Values estimated by a neural network (not simulated directly):

[ML-r2SCAN+rVV10 with HSE06 band edges] Re(0001) on SiC(10−10) (4H structure): n-type Schottky barrier = 1.63 eV
[ML-r2SCAN+rVV10 with HSE06 band edges] Pd(111) on LiGaO2(010) (β-NaFeO2 structure): n-type Schottky barrier = 2.15 eV
[ML-r2SCAN+rVV10 with HSE06 band edges] Tl(0001)/zircon-structured ZrSiO4(101) stack: n-type Schottky barrier = 2.65 eV
[ML-r2SCAN+rVV10 with HSE06 band edges] W(110)/scheelite-structured CaWO4(001) stack: n-type Schottky barrier = 1.36 eV
[ML-r2SCAN+rVV10 with HSE06 band edges] Na(110) on KBr(110) (rock salt structure): n-type Schottky barrier = 0.94 eV
[ML-r2SCAN+rVV10 with HSE06 band edges] Pt(111) on Bi2O3(−101) (bismite structure): n-type Schottky barrier = 2.04 eV
[ML-r2SCAN+rVV10 with HSE06 band edges] Mg(0001)/fluorite-structured BaF2(110) stack: n-type Schottky barrier = 2.30 eV
[ML-r2SCAN+rVV10 with HSE06 band edges] CuPd(110)/rock salt-structured KBr(001) stack: n-type Schottky barrier = 2.36 eV